Values estimated by a neural network for materials that may not exist (not first-principles results)

| crystal | space group | system | method | remark | result |
|---|---|---|---|---|---|
| BPO<sub>4</sub> | #82 | O-site F, under the most favorable growth conditions for the defect | ML-r2SCAN with HSE06 band edges | further charges may be stable | defect formation energy at mid-gap 1.58 eV |
| Na2AlGa8Ag7O18 | R-3m | interstitial O, in the growth that favours it most | ML-r2SCAN with HSE06 band edges | further charges may be stable | defect formation energy at mid-gap 2.39 eV |
| Zn<sub>4</sub>Te<sub>3</sub>S | #215 | missing Zn atom, under the most favorable growth conditions for the defect | ML-r2SCAN+rVV10 with HSE06 band edges | further charges may be stable | defect formation energy at mid-gap 0.56 eV |
| AgCu<sub>3</sub>I<sub>4</sub> | #160 | H interstitial | an ML model of the study of a defect (r2SCAN, against HSE06's band edges) | further charges may be stable | defect formation energy at mid-gap under the most favorable growth conditions 1.28 eV |